Source of all values: a machine-learned model estimating the named method's output, not calculations or measurements. Some random noise has been added.

Estimated segregation energy (minimum dopant energy over interface sites minus its energy within the semiconductor) for silver at an interstitial site at the NbC/Si(001) interface (remark: an idealized interface) (estimated r2SCAN): -1.7 eV.
The entry for the zirconium interstitial at the boundary between Si(111) and a film of Cd (remark: an idealized interface) records the estimated r2SCAN interfacial dopant segregation energy as about -1.51 eV.
For beryllium on the Si sublattice located at the Si(111)/Yb3Ge5 boundary (remark: an idealized interface), the estimated r2SCAN segregation energy (minimum dopant energy over interface sites minus its energy within the semiconductor) is -0.7 eV.
We report the estimated r2SCAN segregation energy (dopant energy at the best interface site minus that inside the semiconductor) for sulfur occupying one Ge site at the interface of ZrGe (FeB type) on Ge(110) (remark: an idealized interface) as -3.3 eV.
For one tellurium atom in place of a host Si atom at the interface between TaV2 and Si(110) (remark: an idealized interface), the estimated r2SCAN dopant segregation energy (positive if the dopant prefers the semiconductor interior to every interface site) is -1.9 eV.
Estimated r2SCAN | substitutional arsenic at the Pt/Si(110) interface (remark: an idealized interface) | segregation energy per atom (most stable interface position minus a position inside the semiconductor) | about -0.8 eV
Turning to the S_i defect at the interface of Cr3Si on Si(110) (remark: an idealized interface), the estimated r2SCAN segregation energy (dopant energy at the best interface site minus that inside the semiconductor) amounts to about -3.3 eV.
Modelling an interstitial iron atom at an interface site in the Ta/Si(110) stack (remark: an idealized interface) with estimated r2SCAN, one finds that the interface segregation energy (lowest-energy interface site minus semiconductor bulk site) is about -2.8 eV.
With estimated r2SCAN, the best-site segregation energy (interface minus semiconductor interior) for a single selenium atom replacing Si placed at the Y5Ge3 (Mn5Si3 type)-on-Si(111) interface (remark: an idealized interface) is -3.62 eV.
Property: dopant segregation energy; system: aluminum substituting for Ge at the buried interface of Lu3Si5-covered Ge(111) (remark: an idealized interface); estimated r2SCAN value: about -1.0 eV.
For reference, the estimated r2SCAN segregation energy per dopant atom for carbon at an interstitial site at the interface that Si(110) forms with EuSi2 (remark: an idealized interface) is -2.8 eV.
Density functional theory with estimated r2SCAN puts the energy of segregation (dopant at the optimal interface site minus dopant in the semiconductor) for an extra silver atom between lattice sites at the buried interface of Sb-covered Si(111) (remark: an idealized interface) at -2.55 eV.
The estimated r2SCAN dopant segregation energy (positive if the dopant prefers the semiconductor interior to every interface site) for a single sulfur interstitial at the interface of Ga (α-gallium) on Si(110) (remark: an idealized interface) is -4.27 eV.
Estimated r2SCAN puts the best-site segregation energy for interstitial platinum at the interface between Hf2Cu (relaxed from COD 1524980) and Si(110) (remark: an idealized interface) at -2.79 eV.
For gallium on a host lattice site located at the SiGe(110)/AuCu boundary (remark: an idealized interface), estimated r2SCAN gives the interface segregation energy as -0.9 eV.
The segregation energy (energy change on moving the dopant from inside the semiconductor to its most stable interface site) that estimated r2SCAN assigns to the Mn_i defect at an interface site in the a-Mg0.8Al0.2O1.1/Si(001) stack (remark: an idealized interface; a learned potential made the glass) is about 0.4 eV.
Note that the estimated r2SCAN minimum segregation energy (interface minus semiconductor interior, at the most favourable site) for a-Ti0.8Zr0.2O2 on Ge(001) with an extra aluminum atom between lattice sites at the interface (remark: an idealized interface; a learned potential made the glass) is about -5.70 eV.
In the estimated r2SCAN description of one beryllium atom in place of a host Ge atom at the interface of Ge(111) with an overlayer of TaSi2 (CrSi2 type) (remark: an idealized interface), the dopant segregation energy is -0.49 eV.
